Surrogate-model predictions for possibly hypothetical materials.

| Compound | Symmetry | System | Functional | Remark | Result |
|---|---|---|---|---|---|
| Tl2RuBr2Cl4 | C2/m, No. 12 | - | ML-r²SCAN+rVV10 | - | modulus of rigidity (G) 9.2 GPa |
| CaTaAsO6 | Pna21, No. 33 | (3 1 0)-oriented surface | ML-r²SCAN | - | ionisation energy 6.79 eV |
| interface of β-Al0.25In0.25Ga1.5O3 with β-In0.5Al0.5GaO3 grown on β-Al0.5In0.5GaO3(010) | - | - | an ML model of a dielectric-dependent hybrid+SOC | this method failed a lab check | band offset VBM(first layer) − VBM(second layer) -0.15 eV |
| Gd2In3Ni2 | Cmmm, No. 65 | - | ML-r²SCAN | - | ΔH_f -0.49 eV atom⁻¹ |
| YAu3O3 | R-3 | - | ML-r²SCAN | without LO-TO splitting | highest-frequency Γ mode without LO–TO splitting 604 cm^-1 |
| Pr2Si2S7 | P-1, No. 2 | (0 0 1)-oriented surface | ML-r²SCAN+rVV10 | - | γ_surf 0.46 J/m2 |
| P4/nmm BaHBr(001) on P3121 Te(10-10) | - | - | ML-r²SCAN+rVV10 with HSE06 band edges | - | band offset VBM(film) − VBM(substrate) -1.54 eV |
| Zn4Fe6O12Te | I-43m, No. 217 | - | ML-r²SCAN | without LO-TO splitting | highest-frequency Γ mode without LO–TO splitting 710 cm^-1 |
| Li (110) deposited on Ti-terminated Ti2SC (0001) | - | - | ML-r²SCAN+rVV10 | this method failed a lab check | work of separation 2.17 J/m2 |
| Ca3AlGe3 | C2/m, No. 12 | - | ML-r²SCAN | - | modulus of rigidity (G) 34.7 GPa |
| a-Hf-Lu-Zr-O-N (cation ratio Hf:Lu:Zr = 60:33:7, N/(N+O) = 0.5) | - | - | ML-r²SCAN+rVV10 | a learned potential made the glass | gravimetric density 9.61 g/cm³ |
| Sr3ZrO5 | P4/mbm, No. 127 | - | ML-GGA-PBEsol | - | low-frequency dielectric constant 30.2 |
| interface of KSbO3 with PbTiO3 grown on SrTiO3(001) | - | - | an ML model of a dielectric-dependent hybrid+SOC | this method failed a lab check | band offset CBM(second layer) − CBM(first layer) 2.46 eV |
| K2PbO3 | Cmc21 | at 300 K | ML-r²SCAN | - | isotope-pure lattice thermal conductivity (LTC) 1.77 W/(m·K) |
| SrY2O4 | Cc | at 300 K | ML-r²SCAN | - | isotope-pure lattice thermal conductivity (LTC) 3.7 W/(m·K) |
| Na4Li6Cd3Ge6 | Pm-3, No. 200 | - | ML-r²SCAN | - | ΔH_f -0.27 eV atom⁻¹ |
| SrO | Fm-3m | Sr vacancy | ML-r²SCAN+rVV10 with HSE06 band edges | further charges may be stable | (−/0) CTL above the VBM 0.78 eV |
| La2Mo6S9 | P-1, No. 2 | Ni incorporated on the Mo sublattice | ML-HSE | further charges may be stable | (0/+) CTL above the VBM 0.15 eV |
| Ba5V6Fe10Si4O40 | P21212 | - | ML-r²SCAN+U and HSE06 | - | ε_inf 4.13 |
| Zn2In2O5 | R3m, No. 160 | - | ML-r²SCAN, quasi-harmonic to first order | - | direction-averaged linear expansion coefficient α_L(300 K) computed with the r2SCAN functional 5.9 10⁻⁶/K |
| Mn5O8 | Iba2, No. 45 | (0 1 0)-oriented surface, from the bulk band edges | ML-HSE | - | ionisation energy 6.51 eV |
| a-Al–As–S (17 at.% Al, 16 at.% As and 67 at.% S) | - | - | ML-r²SCAN | a learned potential made the glass | total dielectric constant (electronic + ionic) 8.0 |
| CaYbNBr | Cmm2 | - | ML-r²SCAN+rVV10 | - | modulus of rigidity (G) 36.0 GPa |
| interface of Ga0.125In0.875As with In0.6875Ga0.3125As0.75Sb0.25 grown on InP(001) | - | - | ML-HSE06+SOC | this method failed a lab check | band offset VBM(first layer) − VBM(second layer) -0.28 eV |